Estimates for ideal, clean interfaces

Compound, Functional, Remark, Work of separation [J/m²]
P4/mmm TiAl(101) on I-4 ZnAl2Se4(100), estimated r2SCAN+rVV10, this method failed a lab check: work of separation, 1.15
L21 Co2MnAl(100) on cubic VN(100), estimated r2SCAN+rVV10, -, 4.41
B-terminated MgB2(0001) with a TiAl(101) overlayer, estimated r2SCAN+rVV10, "this method has passed no lab check, and failed one on pairs that react", 5.44
orthorhombic Hf3AlN(021) on B2 VTc(110), estimated r2SCAN+rVV10, -, 4.59
NiSi(210) with a Ni(001) overlayer, estimated r2SCAN+rVV10, "this method has passed no lab check, and failed one on pairs that react", 4.16
orthorhombic Ag2SO4(011) on rhombohedral NaYS2(10-14), estimated r2SCAN+rVV10, -, 1.03
cubic SrPd2(111) on monoclinic NbAs2(001), estimated r2SCAN+rVV10, -, 2.65
Ni(001) on Ti-ended Ti2GaC(0001) (211 MAX structure), estimated r2SCAN+rVV10, "this method has passed no lab check, and failed one on pairs that react", 5.42
orthorhombic Ir2Si(010) on orthorhombic Cu3Ge(100), estimated r2SCAN+rVV10, -, 3.28
Cmcm YGe(010) on Cmc21 Cs2Se3(010), estimated r2SCAN+rVV10, this method failed a lab check: work of separation, 1.4
rhombohedral Al2O3(0001) on trigonal SrMg2Bi2(0001), estimated r2SCAN+rVV10, -, 2.04
tetragonal BaMoO4(001) on tetragonal SnO(001), estimated r2SCAN+rVV10, -, 0.4
cubic LaH2(111) on tetragonal Ta3B2(111), estimated r2SCAN+rVV10, -, 2.35
Pm-3m CoAl(100) on Fm-3m MgSe(100), estimated r2SCAN+rVV10, this method failed a lab check: work of separation, 2.54
hexagonal K3P(0001) on rhombohedral IrF3(0001), estimated r2SCAN+rVV10, -, 2.06
tetragonal FePt(001) on orthorhombic LaRh(001), estimated r2SCAN+rVV10, -, 3.3
hexagonal Ti(10-11) on tetragonal TiAl(101), estimated r2SCAN+rVV10, -, 3.81
TaN(11-20) [P-6m2] on rhombohedral Ba3As2O8(0001), estimated r2SCAN+rVV10, this method failed a lab check: work of separation, 1.6
bcc Nb(110) on cubic Si(100), estimated r2SCAN+rVV10, this method failed a lab check: work of separation, 3.7
P-4m2 InGaP2(100) [zincblende (110)] on F-43m GaAs(110), estimated r2SCAN+rVV10, -, 1.81
hexagonal AuSn(10-11) on tetragonal LaOF(101), estimated r2SCAN+rVV10, this method failed a lab check: work of separation, 0.66
Pm-3m ThRh3(100) on Fm-3m VN(100), estimated r2SCAN+rVV10, -, 3.64
I4/mcm Cr5B3(001) on I41md NbP(001), estimated r2SCAN+rVV10, -, 5.18
rhombohedral In6WO12(0001) on trigonal CaO2H2(0001), estimated r2SCAN+rVV10, -, 0.48